crystal & space group & case & functional & remark & defect formation energy at the valence band maximum (q = 0) [eV] \\
\hline
ZnTiO3 & R-3 & As on O's site, in the growth that favours it most & ML-r²SCAN with HSE06 band edges & further charges may be stable & 3.95 \\
AuRhSe$_{2}$ & R-3m & N on the Se site (NSe), in the growth that favours it most & ML-r²SCAN+rVV10 with HSE06 band edges & further charges may be stable & 3.82 \\
TiO2 & Pbcn & Sn on Ti's site, in the growth that favours it most & ML-r²SCAN with HSE06 band edges & further charges may be stable & 0.61 \\
aluminum niobate & C2/m & Br on the O site (BrO), in the growth that favours it most & ML-r²SCAN with HSE06 band edges & further charges may be stable & 2.72 \\
Cu2BeSnSe4 & I-42m & Cu vacancy, in the growth that favours it most & ML-r²SCAN with HSE06 band edges & further charges may be stable & 0.59 \\
BeCu$_{2}$S$_{4}$Si & I-42m & As on the Si site (AsSi), in the growth that favours it most & ML-r²SCAN with HSE06 band edges & further charges may be stable & 1.89 \\
zinc sulfide & R3m & Fe on the Zn site (FeZn), in the growth that favours it most & ML-r²SCAN with HSE06 band edges & further charges may be stable & 0.26 \\
HfTiO4 & I41/a & Ti on Hf's site, in the growth that favours it most & ML-r²SCAN with HSE06 band edges & further charges may be stable & 0.82 \\
yttrium oxide & C2/m & Zr on the Y site (ZrY), in the growth that favours it most & ML-r²SCAN with HSE06 band edges & further charges may be stable & 0.91 \\
TeIn2SnP4 & I-42m & P vacancy, in the growth that favours it most & ML-r²SCAN with HSE06 band edges & further charges may be stable & 1.54 \\
Mg$_{4}$N$_{4}$Zr & P-1 & O on the N site (ON), in the growth that favours it most & ML-r²SCAN with HSE06 band edges & further charges may be stable & 0.47 \\